Properties predicted by machine learning for real and hypothetical materials (not simulated directly)

Within ML-r2SCAN+U, CrVF<sub>4</sub> (space group C2/m) is found to have a mean-field estimate of the ordering temperature of 110 K.

Within ML-r2SCAN+rVV10, a Cu<sub>3</sub>Au(111)/BaSO<sub>4</sub>(001) (baryte structure) stack is found to have an equilibrium interface separation d<sub>eq</sub> of 2.24 angstrom.

Within ML-r²SCAN, Ta6AlVRu8 (space group Pmmm) is found to have an absorptive part of the interband relative permittivity at 0.5 eV of 66.

SrAg<sub>2</sub>GeS<sub>4</sub> (space group I222) was studied in ML-r2SCAN+rVV10 shifted to the HSE06 gap, where its refractive index n (λ = 589 nm) equals 2.61.

V<sub>2</sub>PdTe<sub>6</sub> (space group C2/m) was studied in ML-r2SCAN+rVV10, where its unscreened plasma energy (minimum over polarisation directions) equals 1.05 eV.

Ba<sub>2</sub>Ta<sub>2</sub>ZnAuO<sub>11</sub> (space group P-1) (calculated at 300 K) was studied in ML-r²SCAN, where its C<sub>V</sub>/V equals 2.29 MJ/(m³ K).

Within ML-r²SCAN, Ca<sub>12</sub>Zn<sub>12</sub>NiPd<sub>3</sub> (space group C2/m) is found to have an ω<sub>p</sub>,max of 3.81 eV.

AgCoF<sub>3</sub> (space group Cmcm) was studied in ML-r2SCAN+U shifted to the HSE06 gap, where its long-wavelength refractive index equals 1.68.

Within ML-r2SCAN+rVV10, TlRuO<sub>3</sub> (space group R-3) is found to have an electron mass m* in the basal (ab) plane of 3.3 m₀.

CsNi(TeO<sub>4</sub>)<sub>2</sub> (space group R-3) was studied in ML-r2SCAN+U, where its D<sub>calc</sub> equals 5.03 g/cm³.

The (01-12) surface plane of Zn<sub>4</sub>TeS<sub>3</sub> (space group R3m) (from the bulk band edges) was studied in ML-HSE, where its CBM depth below vacuum equals 3.84 eV.

KAgZnF<sub>4</sub> (space group I4mm) was studied in ML-r2SCAN shifted to the HSE06 gap, where its long-wavelength refractive index equals 1.536.

Within ML-r²SCAN, Sc2Ni2Ga (space group I4mm) is found to have a spectral width of the hyperbolic regime of 0.000 eV.

LiAgF<sub>4</sub> (space group I4/mcm) was studied in ML-r²SCAN, where its Debye temperature from the mean lattice vibrational frequency equals 548 K.

Mg<sub>2</sub>In<sub>5</sub>Bi (space group Pbam) was studied in ML-r²SCAN, where its Fermi-level density of states equals 0.407 per eV per atom.

Within ML-r2SCAN+U, Sr<sub>3</sub>Ge<sub>2</sub>VO<sub>9</sub> (space group Cm) is found to have a Curie–Weiss θ of -7 K.

Cs<sub>3</sub>K<sub>3</sub>CaCl<sub>8</sub> (space group R-3m) was studied in ML-r2SCAN+rVV10 shifted to the HSE06 gap, where its absorption threshold for vertical transitions at α = 10 μm⁻¹ equals 7.07 eV.

Sr<sub>3</sub>Ni<sub>4</sub>In<sub>2</sub> (space group C2/m) was studied in ML-r²SCAN, where its absorptive part of the interband relative permittivity at 2 eV equals 12.6.

K<sub>6</sub>BeTe<sub>3</sub>S<sub>10</sub> (space group Immm) was studied in ML-r2SCAN+rVV10, where its mean sound velocity v<sub>m</sub> equals 2.28 km/s.

CuBC<sub>4</sub>P<sub>4</sub> (space group P-43m) was studied in ML-r²SCAN, where its hole-polaron mass m<sub>pol</sub> equals 1.07 m₀.

Within ML-r²SCAN, Sr<sub>2</sub>Ni<sub>2</sub>Rh (space group Immm) is found to have a longitudinal acoustic velocity of 4.08 km/s.

Within ML-r2SCAN+rVV10, Rb<sub>2</sub>Ag<sub>4</sub>Bi<sub>3</sub>I<sub>3</sub>Cl<sub>12</sub> (space group Fdd2) is found to have an energy of the next conduction band above the lowest one of 0.09 eV.

Within ML-r2SCAN+rVV10, Ba<sub>2</sub>MgAsP (space group Cmc2<sub>1</sub>) is found to have a F<sub>vib</sub> including zero-point energy at 200 K of -2.1 meV per atom.

Within ML-r2SCAN+U, MgV2S4 (space group I41/a) is found to have an electron density-of-states effective mass of 3.5 m₀.